Ti vacancy diffusion in orthorhombic Cs4Ti9Ge5O30 [Pmn21, No. 31] (ion charge: 4, path: the easiest) was studied in ML-HSE06 on a learned potential's paths, where its migration barrier E_m equals 1.99 eV.